Surrogate-model predictions

crystal; method; remark; result
I4/mmm MoSi₂(101)/P3̄m1 Ti₂O(0001) stack; ML-r2SCAN+rVV10; -; work of separation per unit area 4.52 J/m^2
Pnma SrZnO₂(100)/Fm3̄m CdF₂(111) stack; ML-r2SCAN+rVV10; -; work of separation per unit area 0.83 J/m^2
Ni(001) on C(0001) (graphite structure); ML-r2SCAN+rVV10; this method failed its lab check; interface separation energy 0.63 J/m^2
P6₃mc InN(101̄0)/I4̄2d MgGeAs₂(100) stack; ML-r2SCAN+rVV10; -; work of separation per unit area 1.57 J/m^2
film of Sb(0001) on MoO₂(1̄01) (tugarinovite structure); ML-r2SCAN+rVV10; this method has passed no lab check, and failed one on pairs that react; interface separation energy 0.33 J/m^2
Pm-3m ZrRh3(111) on P6/mmm HfB2(0001); ML-r2SCAN+rVV10; -; work of separation per unit area 5.58 J/m^2
P6₃/mmc Ti₃Al(0001)/Pm3̄n V₃Ge(111) stack; ML-r2SCAN+rVV10; -; work of separation per unit area 4.04 J/m^2
P6₃/mmc Hf(101̄1)/P6₂22 NbGe₂(0001) stack; ML-r2SCAN+rVV10; -; work of separation per unit area 3.95 J/m^2
P2₁/m MoTe₂(001)/P6₃mc GaN(101̄0) stack; ML-r2SCAN+rVV10; this method failed a lab check: work of separation; work of separation per unit area 0.45 J/m^2
I4̄2d AgInTe₂(110)/P4₂/mnm MgF₂(100) stack; ML-r2SCAN+rVV10; -; work of separation per unit area 0.33 J/m^2
Fm3̄m Pd(100)/I4mm Pb₂ZrTiO₆(100) [perovskite (110)] stack; ML-r2SCAN+rVV10; this method failed a lab check: work of separation; work of separation per unit area 1.71 J/m^2
P213 PtAl(110) on F-43m CuI(110); ML-r2SCAN+rVV10; this method failed a lab check: work of separation; work of separation per unit area 1.01 J/m^2
Pm3̄m FeNi₃(111)/P4₂/nmc ZrO₂(101) stack; ML-r2SCAN+rVV10; this method failed a lab check: work of separation; work of separation per unit area 1.49 J/m^2
I4₁md NbP(001)/Pm3̄n Nb₃Ge(110) stack; ML-r2SCAN+rVV10; -; work of separation per unit area 4.45 J/m^2
CuPd(110) on SrO(001) (rock salt structure); ML-r2SCAN+rVV10; this method failed a lab check: a work of adhesion's change between two substrates; interface separation energy 1.12 J/m^2
R-3 Mo3Te4(11-20) on Fm-3m ScSe(100); ML-r2SCAN+rVV10; -; work of separation per unit area 0.68 J/m^2
Pnma BaCeO₃(001)/Fm3̄m PbSe(100) stack; ML-r2SCAN+rVV10; -; work of separation per unit area 0.7 J/m^2
Pnnm CaCl₂(100)/Pmn2₁ Cu₂CdSiSe₄(010) stack; ML-r2SCAN+rVV10; -; work of separation per unit area 0.29 J/m^2
P6/mmm YSi₂(101̄1)/Pm3̄m ZrRh₃(100) stack; ML-r2SCAN+rVV10; -; work of separation per unit area 4.56 J/m^2
C2/m CuAl(112̄)/P6̄m2 MoP(0001) stack; ML-r2SCAN+rVV10; -; work of separation per unit area 4.06 J/m^2
film of Ce(111) on ZnO(112̄0) (wurtzite structure); ML-r2SCAN+rVV10; this method failed a lab check: a work of adhesion's change between two substrates; interface separation energy 2.37 J/m^2
P6/mmm YCo₅(101̄0)/Fm3̄m Al(111) stack; ML-r2SCAN+rVV10; -; work of separation per unit area 4.02 J/m^2
Fd3̄m LaRu₂(100)/Pm3̄n Mo₃Ga(100) stack; ML-r2SCAN+rVV10; -; work of separation per unit area 4.41 J/m^2
P6̄m2 ZrTe(101̄0)/P4/nmm LaOF(001) stack; ML-r2SCAN+rVV10; this method failed a lab check: work of separation; work of separation per unit area 0.53 J/m^2